OK so Tm2H5As3O10 has an ML-estimated bandgap of 4.58 eV.
The ML-estimated electron work function of CrAsS<sub>4</sub> has a value of 5.24 eV.
For hexagonal CsSr<sub>0.1</sub>Eu<sub>0.9</sub>Se<sub>2</sub> (space group P6<sub>3</sub>/mmc, No. 194), the room-temperature ML-estimated unit-cell parameter c is 16.14 ångströms.
# ML-estimated hardness of La2Be3Si6O18: 4.24 gigapascals
// monoclinic lithium hexachloroniobate (P2<sub>1</sub>/c, No. 14): ML-estimated atomic volume is 23.7 Å³
For Rb<sub>3</sub>FeF<sub>6</sub>: ML-estimated volume per atom ≈ 18.39 Å³
Update: TbCd<sub>4</sub>Ga ML-estimated elastic constant c11 is 101 gigapascals.
The tabulated ML-estimated relative permittivity of CaLi<sub>2</sub>O<sub>2</sub> is 11.
Students should remember that hexagonal KAg<sub>5</sub>Se<sub>3</sub> (P-62c, No. 190) has an ML-estimated lattice constant c of 6.63 Å.
Moreover, CO<sub>4</sub> has an ML-estimated coefficient of thermal conductivity of 9 W m⁻¹ K⁻¹.
Regarding Hg2W [I41/amd], its ML-estimated formation enthalpy is 0.19 eV/atom.
Here, rhombohedral BaP<sub>2</sub>Ni<sub>3</sub>H<sub>2</sub>O<sub>10</sub> (R-3m, No. 166) has an ML-estimated c-axis lattice constant of 1.931 nm.